Provenance: each value below was estimated by a machine-learned model emulating the named method, and none was calculated or measured. Some random noise has been added.

With exchange and correlation described by ML-estimated r2SCAN meta-GGA, the relaxed adhesion energy (work per area to split the interface, minimized over which surface keeps the impurity) for Cr(110) on YOF(0001) (rhombohedral oxyfluoride type) with B at an areal density of 9.1 nm^-2 where the two meet (remark: not checked against measurements) is 0.2 J/m^2.
The ML-estimated r2SCAN meta-GGA result for the relaxed work of separation of the Pb(111)/Si-terminated RuSi(111) (caesium chloride type) stack with 4.9e14 C atoms per square centimetre between the layers (remark: not checked against measurements) is 1.0 J/m^2.
Estimated E_b for neutral pair from neutral constituents (positive if bound) for the Zn–Ge complex (Zn(Si)–Ge(Si)) in 4H-carborundum (ML-estimated HSE06 hybrid DFT): about 0.4 eV.
With exchange and correlation described by ML-estimated r2SCAN meta-GGA, the interface segregation energy (referenced to the dopant inside the semiconductor, negative if the best interface site attracts it) for Mg at a site normally held by Si at the buried interface of Rh2Si (Co2Si type)-covered Si(111) (remark: an idealized interface) is about -3.7 eV.
The interfacial work of separation (both surfaces relaxed, impurity retained by the one that binds it more strongly) that ML-estimated r2SCAN+rVV10 assigns to an overlayer of CuZn(110) on La2O3(0001) (A-type sesquioxide type) with 9.6e14 atoms/cm² of O at the buried interface (remark: this method failed a lab check: a work of adhesion's change between two substrates) is 1.2 J/m^2.
Within ML-estimated HSE06 hybrid DFT, the pairing energy (positive = bound) for neutral pair from neutral constituents for the Sr_Si–Sr_Si pair in zinc-blende SiGe (an ordered alloy) comes to 1.14 eV.
Here the pair binding energy (energy cost of separating the pair) for neutral defects for a chlorine dopant on an oxygen site next to a selenium dopant on an oxygen site in ceria (CeO₂) is given by ML-estimated HSE06 hybrid DFT as -0.01 eV.
This section concerns the vacancy-centred Sb2SV cluster in silicon (Si) (remark: all defects neutral), whose cumulative binding energy in ML-estimated HSE06 hybrid DFT is about 6.03 eV.
Density functional theory with ML-estimated r2SCAN meta-GGA puts the segregation energy (minimum dopant energy over interface sites minus its energy within the semiconductor) for interstitial vanadium at the interface that Si(100) forms with Mo3Ge (remark: an idealized interface) at -2.6 eV.
Result for a single Zn atom replacing Si at the junction of Ca (fcc) and Si(100) (remark: an idealized interface), ML-estimated r2SCAN meta-GGA level, segregation energy: -2.2 eV.
The ML-estimated r2SCAN meta-GGA relaxed adhesion energy (work per area to split the interface, minimized over which surface keeps the impurity) for a film of Cd(0001) on HfO2(110) (polar orthorhombic hafnia structure) with C at 12.3 atoms per nm² at the interface (remark: not checked against measurements) is 0.21 J/m^2.
Within the ML-estimated HSE06 hybrid DFT approximation, the binding energy (neutral pair from neutral constituents, positive if bound) for the F_O–As_O center in bixbyite In₂O₃ takes the value about 1.1 eV.
